{"formula": "MgCdSn2As4", "sg": "#82", "case": "Ir_Cd defect, growth conditions giving the lowest defect formation energy", "xc": "ML-r2SCAN+rVV10 with HSE06 band edges", "remark": "further charges may be stable", "defect formation energy E^f for a mid-gap Fermi level [eV]": 2.75}
{"formula": "NaNd3GeTe7", "sg": "#173", "xc": "ML-DFT-r2SCAN", "hole effective mass [m_0]": 0.65}
{"formula": "P42/mnm GeO2(101) on C2/m AlWO4(20-1)", "xc": "ML-r2SCAN+rVV10", "remark": "this method failed a lab check", "work of interfacial separation [J/m^2]": 1.13}
{"formula": "Hf2B2O7 on a GaN substrate", "xc": "ML-r2SCAN with hybrid band edges", "remark": "a learned potential made the glass; this method failed a lab check", "CBM of the insulator relative to the semiconductor [eV]": 2.82}